Estimates, from a fitted model

# ML-estimated energy gap [eV]; ML-estimated average atomic volume [Å³ per atom]; ML-estimated formation enthalpy per atom [eV/atom]; ML-estimated thermal conductivity [W/(cm K)]; ML-estimated melting point [K]
F<sub>2</sub>, 6.13 15.2 -0.22 0.0233 78.0
Ba3GeSb2Te8, 0.44 35 -0.90 0.00412 1096
TbBiO<sub>3</sub>, 2.84 15.3 -2.53 0.0143 1698
Ba0.4HfPb0.6O3, 3.77 14.4 -3.12 0.0228 2223
Cs<sub>3</sub>Sm<sub>3</sub>Sn<sub>3</sub>Se<sub>16</sub>Ru<sub>2</sub>, 1.19 30 -1.10 0.0054 1208
CuSbSe, 0.69 24 -0.17 0.0244 853
Ge<sub>0.06</sub>Sn<sub>0.94</sub>S, 1.14 24 -0.50 0.0108 996
YZnFe5O10, 1.79 11.1 -2.08 0.052 1678
Sr<sub>0.25</sub>Ca<sub>0.75</sub>Cd<sub>2</sub>Sb<sub>2</sub>, 0.48 29 -0.52 0.0138 1138
Mg<sub>2</sub>Sb<sub>0.15</sub>As<sub>1.85</sub>S<sub>5</sub>, 2.30 22 -0.84 0.0161 971
Ba<sub>1.8</sub>Sr<sub>0.2</sub>Ag<sub>2</sub>GeS<sub>4</sub>, 2.49 24 -1.21 0.0064 1361
Cs<sub>0.6</sub>Rb<sub>0.4</sub>Ag<sub>2</sub>TeS<sub>6</sub>, 2.04 26 -0.34 0.00423 766
Cd<sub>0.31</sub>S<sub>0.7</sub>Ga<sub>0.3</sub>P<sub>0.69</sub>, 2.21 22 -0.55 0.0216 1145
Mg<sub>2.4</sub>V<sub>2</sub>Cu<sub>0.6</sub>O<sub>8</sub>, 2.46 11.4 -2.57 0.0302 1559
Ho<sub>2</sub>Zr<sub>3</sub>Mo<sub>9</sub>O<sub>36</sub> [R-3c, #167], 3.30 16.4 -2.49 0.0220 1447
K2Hg3Sn1.88Ge0.12S8, 2.46 27 -0.64 0.0058 878
F<sub>7</sub>Fe<sub>2</sub>K, 3.74 13.9 -2.69 0.0295 1058
AlPSe<sub>4</sub>, 2.36 27 -0.53 0.0211 925
Rb<sub>0.5</sub>Cs<sub>0.5</sub>PbI<sub>3</sub> [Pnma, #62], 1.95 44 -1.05 0.00234 715
InGeAsSe, 0.81 26 -0.34 0.0452 1002
Rb<sub>0.6</sub>K<sub>0.4</sub>I, 5.66 47 -1.70 0.0131 839
SLa<sub>2</sub>(CoO<sub>2</sub>)<sub>6</sub>, 2.56 12.3 -2.01 0.0210 1622
ZnHN, 3.06 11.4 -0.26 0.107 979
K<sub>10</sub>Y<sub>2</sub>Pd<sub>3</sub>Cl<sub>9</sub>F<sub>19</sub>, 2.34 19.8 -2.50 0.0110 783